{"compound": "NiMnWO6", "space_group": "P42nm", "method": "ML-r2SCAN+U shifted to the HSE06 gap", "refractive index perpendicular to the c axis at 589 nm": 2.8}
{"compound": "BeMnIrO6", "space_group": "P-31c, trigonal", "method": "ML-r2SCAN+U", "ratio of bulk modulus to shear modulus": 1.6}
{"compound": "C16H16BCoO20", "space_group": "I-4", "method": "ML-DFT-HSE06", "estimated minimum direct energy gap [eV]": 4.1}
{"compound": "Zn2RuPdGe2", "space_group": "Pmc2_1, orthorhombic", "method": "ML-DFT-r2SCAN", "formation energy per atom including spin-orbit coupling [eV/atom]": -0.3}
{"compound": "LaSc2Pd3", "space_group": "P4/mmm, tetragonal", "method": "ML-DFT-r2SCAN", "ρλ along the worst axis [×10⁻¹⁶ Ω m²]": 20}
{"compound": "YCoHfN3", "space_group": "C2/m, monoclinic", "method": "ML-DFT-r2SCAN", "estimated minimum direct energy gap [eV]": 0.5}
{"compound": "LaTi7Al20V16Ga14", "space_group": "P3, trigonal", "method": "ML-DFT-r2SCAN", "imaginary part of the relative permittivity at 633 nm": 23}
{"compound": "SrPt(AsO4)2", "space_group": "C2/m, monoclinic", "method": "ML-DFT-r2SCAN", "formation energy per atom including spin-orbit coupling [eV/atom]": -1.6}
{"compound": "Li7Sn2", "space_group": "P-3m1, trigonal", "method": "ML-DFT-r2SCAN", "C13 [GPa]": 1}
{"compound": "Ba (110) coating on YTaO4 (010)", "method": "ML-r2SCAN+rVV10", "interface spacing [angstrom]": 2.1}
{"compound": "ordered ScMg0.5Zn0.5Au2", "space_group": "R-3m, rhombohedral", "method": "ML-DFT-r2SCAN", "ε2^inter(0.75 eV)": 53}
{"compound": "Au9In", "space_group": "C2/m, monoclinic", "method": "ML-DFT-r2SCAN", "ρλ along the worst axis [×10⁻¹⁶ Ω m²]": 11}
{"compound": "Cs2TlPuBr6", "space_group": "R3, rhombohedral", "method": "ML-r2SCAN+rVV10 shifted to the HSE06 gap", "long-wavelength refractive-index anisotropy": 0.010}
{"compound": "CdC2O2N2Cl6I2", "space_group": "P-1", "method": "ML-r2SCAN and r2SCAN+rVV10", "ε0 − ε∞": 2.1}
{"compound": "NiPt6Ga2", "space_group": "C2/m, monoclinic", "method": "ML-DFT-r2SCAN", "plasma frequency along the direction where it is highest [eV]": 4.2}
{"compound": "BiTiFeO5", "space_group": "C2/c, monoclinic", "method": "ML-DFT-r2SCAN", "cohesive energy [eV/atom]": 5.4}